1. amorphous Zr77Al14Si9 oxynitride with 50% N: ML-r2SCAN with HSE06's shift (remark: a learned potential made the glass; this method failed a lab check) predicted Eg (Tauc) 3.2 eV
2. amorphous Ga2O3–ZrO2 (38.9 mol% Ga2O3, 61.1 mol% ZrO2): ML-r2SCAN with HSE06's shift (remark: a learned potential made the glass; this method failed a lab check) predicted Eg (Tauc) 4.8 eV
3. amorphous La11Sb23Se64S2 (at.%): ML-r2SCAN with HSE06's shift (remark: a learned potential made the glass; this method failed a lab check) predicted Eg (Tauc) 1.5 eV
4. amorphous Si91Ge5W4 oxide: ML-r2SCAN with HSE06's shift (remark: a learned potential made the glass; this method failed a lab check) predicted Eg (Tauc) 6.0 eV